Estimated by a model fitted to DFT

When a Ta5B6(010)/CdTe(100) junction is calculated with ML-r2SCAN+rVV10 (remark: this method failed a lab check: work of separation), the work of interfacial separation is 1.7 J m-2.
We ran ML-r2SCAN+rVV10 on an Au(111)/RbTmO2(0001) junction (remark: this method failed a lab check: work of separation) and found that its work of interfacial separation is 0.5 J m-2.
We ran ML-r2SCAN+rVV10 on P-6m2 NbN(10-10) on C2/m Ni3Sn4(100) and found that its work of interfacial separation is 2 J m-2.
We ran ML-r2SCAN+rVV10 on P63/mmc Mo2GaC(10-10) on P63/mmc Ti2AlN(10-10) and found that its work of interfacial separation is 4.2 J m-2.
When a MgSe2(110)/AlSb(110) junction is calculated with ML-r2SCAN+rVV10, the work of interfacial separation is 1 J m-2.
We ran ML-r2SCAN+rVV10 on the CoSi(110)/Ag(001) interface (remark: this method has passed no lab check, and failed one on pairs that react) and found that its work of separation (WoS) is 2.1 J m-2.
We ran ML-r2SCAN+rVV10 on a LaRh(010)/In(101) junction and found that its work of interfacial separation is 1.7 J m-2.
When the LiGaO2(100)/Nb(110) interface is calculated with ML-r2SCAN+rVV10 (remark: this method failed a lab check: a work of adhesion's change between two substrates), the work of separation (WoS) is 2.4 J m-2.
When a Li(110)/Fe3O4(110) junction is calculated with ML-r2SCAN+rVV10, the work of interfacial separation is 1.9 J m-2.
When the Bi2O3(010)/Sb(0001) interface is calculated with ML-r2SCAN+rVV10 (remark: this method failed a lab check: a work of adhesion's change between two substrates), the work of separation (WoS) is 0.3 J m-2.
When a SrHfO3(010)/CsPbCl3(100) junction is calculated with ML-r2SCAN+rVV10, the work of interfacial separation is 1.1 J m-2.
When the quartz-type GeO2(0001)/Y(0001) interface is calculated with ML-r2SCAN+rVV10 (remark: this method failed a lab check: a work of adhesion's change between two substrates), the work of separation (WoS) is 3.2 J m-2.